# Values estimated by a neural network for known or invented materials

ML-r2SCAN meta-GGA gives a-SiO₂/a-HfO₂ (oxide layer: 75% Mg + 25% Sc) (remark: a learned potential made the glass; this method failed a lab check; the HfO2 is largely crystalline) a threshold voltage shift ΔVth of -0.312 V. ML-r2SCAN meta-GGA predicts that KGdBeCF10 [P-1] (at 300 K) has a lattice contribution to thermal conductivity in the isotopically pure limit of 0.78 W m⁻¹ K⁻¹. ML-r2SCAN with HSE06 band edges gives the Ni_Sn defect in SnSe₂ (stannic selenide) [I4̄2d, tetragonal] (remark: further charges may be stable) a (0/−) charge transition level above the VBM of 0.67 eV. ML-r2SCAN+rVV10 with HSE06 band edges predicts that rhombohedral strontium nitride iodide (0001)/orthorhombic YCuS₂ (100), lattice match 2 has a hole barrier from Sr₂NI into YCuS₂ of -0.05 eV.